Machine-learning estimates, not calculations

wurtzite zinc oxide, interstitial N (N_i) diffusion, 1- charge state; ML-predicted hybrid DFT (HSE06); migration barrier 1.75 eV
A-lanthanum oxide, substitutional As on the O site neighboring substitutional Mg on the La site; surrogate hybrid DFT (HSE06); pair binding energy (As_O⁺⁷ + Mg_La⁻¹ → (As_O-Mg_La)⁺⁶, energy cost of separating the pair) 2.64 eV